Predictions of a model fitted to DFT (not calculations):

Formula; Symmetry; Case; Method; Remark; Result
TaS2/monolayer MoTe2 junction; -; -; ML-r²SCAN+rVV10; -; work of adhesion W_adh for rigid separation 0.4 J/m²
cubic ordered Ga0.75Al0.25P; P-43m, no. 215; Sn(Ga); ML-r²SCAN with HSE06 band edges; further charges may be stable; (+/0) defect level above the top of the valence band 2.2 eV